Surrogate-model predictions

Crystal, Symmetry, System, Functional, Remark, Result
cubic yttrium oxide, -, Zr_Y-Mo_Y, ML-estimated HSE06, shallow levels aren't counted, (0/-) defect level below the bottom of the conduction band 0.63 eV
alpha-quartz silica, P3221, P_O-Mg_Si, surrogate HSE06, shallow levels aren't counted, (-/2-) defect level below the bottom of the conduction band 2.22 eV
alpha-gallium nitride, -, Mn_i-O_N, surrogate HSE06, shallow levels aren't counted, (+/0) defect level below the bottom of the conduction band 0.12 eV
α-Al2O3, R-3c, Be on Al's site next to Ge on Al's site, ML-estimated HSE06, shallow levels aren't counted, (0/2-) defect level below the bottom of the conduction band 2.03 eV
bixbyite In2O3, Ia-3, La on In's site next to interstitial F, surrogate HSE06, shallow levels aren't counted, (+/0) defect level below the bottom of the conduction band 2.07 eV
monoclinic ZrO2, P21/c, N on O's site next to interstitial N, estimated HSE06, shallow levels aren't counted, (7+/6+) defect level below the bottom of the conduction band 4.78 eV
rutile tin dioxide, -, W_Sn-P_Sn, ML-estimated HSE06, shallow levels aren't counted, (3+/2+) defect level below the bottom of the conduction band 0.75 eV
β-gallium oxide, C2/m, Ta_Ga-Fe_Ga, ML-estimated HSE06, shallow levels aren't counted, (2+/+) defect level below the bottom of the conduction band 1.33 eV
monoclinic ordered Hf0.5Zr0.5O2, Pc, "P_Zr-Ge_Hf, an ordered alloy", ML-HSE06, shallow levels aren't counted, (-/3-) defect level below the bottom of the conduction band 0.98 eV
2H-molybdenum disulfide, -, K_i-Cl_S, estimated HSE06, shallow levels aren't counted, (+/0) defect level below the bottom of the conduction band 0.11 eV
cubic BAs, F-43m, Zr on B's site next to a vacancy of B, surrogate HSE06, shallow levels aren't counted, (-/2-) defect level below the bottom of the conduction band 0.62 eV
monoclinic hafnium oxide, -, Mn_Hf-Ba_Hf, ML-estimated HSE06, shallow levels aren't counted, (2+/+) defect level below the bottom of the conduction band 5.32 eV
2H-tungsten disulfide, P63/mmc, O_i-Mg_W, ML-HSE06, shallow levels aren't counted, (2-/3-) defect level below the bottom of the conduction band 0.32 eV
4H-SiC, P63mc, Cl on Si's site next to Ga on Si's site, ML-estimated HSE06, shallow levels aren't counted, (2+/+) defect level below the bottom of the conduction band 1.89 eV
ceria (CeO2), Fm-3m, C on O's site next to interstitial Na, ML-HSE06, shallow levels aren't counted, (0/-) defect level below the bottom of the conduction band 0.93 eV
cubic cuprous oxide, Pn-3m, V_O-Sb_Cu, ML-HSE06, shallow levels aren't counted, (2+/+) defect level below the bottom of the conduction band 1.14 eV
antiferrodistortive strontium titanate, -, V_Sr-Sb_Sr, ML-HSE06, shallow levels aren't counted, (+/-) defect level below the bottom of the conduction band 1.44 eV
diamond cubic silicon, -, Mn_i-Pt_Si, surrogate HSE06, shallow levels aren't counted, (0/-) defect level below the bottom of the conduction band 0.19 eV
rhombohedral perovskite lanthanum aluminate, -, P_La-In_La, estimated HSE06, shallow levels aren't counted, (3+/2+) defect level below the bottom of the conduction band 5.22 eV
zinc-blende gallium arsenide, -, F_i-V_As, ML-predicted HSE06, shallow levels aren't counted, (2+/0) defect level below the bottom of the conduction band 1.08 eV
rutile TiO2, P42/mnm, Be on Ti's site next to N on O's site, surrogate HSE06, shallow levels aren't counted, (7+/5+) defect level below the bottom of the conduction band 3.07 eV
wurtzite aluminum nitride, P63mc, Se_N-As_N, surrogate HSE06, shallow levels aren't counted, (3+/2+) defect level below the bottom of the conduction band 5.25 eV
sinoite (disilicon dinitride oxide), -, defect pair of a vanadium interstitial and I incorporated on the N sublattice, ML-predicted HSE06, shallow levels aren't counted, (+/0) defect level below the bottom of the conduction band 2.18 eV
c-boron nitride, -, Ta_B-C_N, surrogate HSE06, shallow levels aren't counted, (+/0) defect level below the bottom of the conduction band 1.43 eV
alpha-quartz GeO2, P3121, Nb on Ge's site next to P on Ge's site, estimated HSE06, shallow levels aren't counted, (+/0) defect level below the bottom of the conduction band 0.81 eV